AgAu5Se3 (space group P63/mcm), (21-30) surface | ML-r2SCAN+rVV10 | surface energy 0.50 J/m²
junction between InAlP (25% In) and Al<sub>0.25</sub>Ga<sub>0.75</sub>As<sub>0.5625</sub>Sb<sub>0.4375</sub>, pseudomorphic on GaAs(001) | ML-HSE06 + SOC (remark: this method failed a lab check) | electron barrier from the first layer into the second 0.40 eV